# Learned estimates of DFT results for possibly hypothetical materials (not simulated directly)

We ran ML-r²SCAN with HSE06's shift on melt-quenched amorphous Al0.49Ta0.43Mg0.08O1.89 (remark: a learned potential made the glass; this method failed a lab check) and found that its predicted E_Tauc is 4.93 eV. When melt-quenched amorphous In12S48Si28Te12 is calculated with ML-r²SCAN with HSE06's shift (remark: a learned potential made the glass; this method failed a lab check), the predicted E_Tauc is 1.80 eV. When melt-quenched amorphous Sb44Se4Te52 is calculated with ML-r²SCAN with HSE06's shift (remark: a learned potential made the glass; this method failed a lab check), the predicted E_Tauc is 0.63 eV. When amorphous Hf38Co26Si20Cu16 oxide is calculated with ML-r²SCAN with HSE06's shift (remark: a learned potential made the glass; this method failed a lab check), the predicted E_Tauc is 4.20 eV. When melt-quenched amorphous Ti0.68Ca0.32O1.68 is calculated with ML-r²SCAN with HSE06's shift (remark: a learned potential made the glass; this method failed a lab check), the predicted E_Tauc is 4.31 eV. We ran ML-r²SCAN with HSE06's shift on melt-quenched amorphous Sn0.52In0.3Mg0.18O1.67 (remark: a learned potential made the glass; this method failed a lab check) and found that its predicted E_Tauc is 2.37 eV. When amorphous Zr55Te45 oxide is calculated with ML-r²SCAN with HSE06's shift (remark: a learned potential made the glass; this method failed a lab check), the predicted E_Tauc is 3.93 eV. When melt-quenched amorphous Se83Si13Sn4 is calculated with ML-r²SCAN with HSE06's shift (remark: a learned potential made the glass; this method failed a lab check), the predicted E_Tauc is 1.52 eV. When glassy BaO–HfO2 (77 mol% BaO, 23 mol% HfO2) is calculated with ML-r²SCAN with HSE06's shift (remark: a learned potential made the glass; this method failed a lab check), the predicted E_Tauc is 4.21 eV. When melt-quenched amorphous Ga9Ge22Te69 is calculated with ML-r²SCAN with HSE06's shift (remark: a learned potential made the glass; this method failed a lab check), the predicted E_Tauc is 0.59 eV. We ran ML-r²SCAN with HSE06's shift on melt-quenched amorphous Ge21In17Sb20Se42 (remark: a learned potential made the glass; this method failed a lab check) and found that its predicted E_Tauc is 0.49 eV. We ran ML-r²SCAN with HSE06's shift on melt-quenched amorphous Se0.9As0.1 (remark: a learned potential made the glass; this method failed a lab check) and found that its predicted E_Tauc is 1.48 eV.